| Compound | Space group | Method | Result |
|---|---|---|---|
| Ca15Ni13Co2O30(OH)2 | Cm | ML-r²SCAN+U | predicted Eg 1.08 eV |
| (11-1)-oriented Na6Li4Ti5N10 surface | P-1 | ML-r²SCAN+rVV10 | ionisation energy 3.08 eV |